Estimates for ideal, clean interfaces

ML-predicted r2SCAN+rVV10 run on hexagonal Ti(10-10) on a cubic PbTe(100) substrate (remark: this method failed a lab check: work of separation) finished: interface separation energy = 2.19 J/m²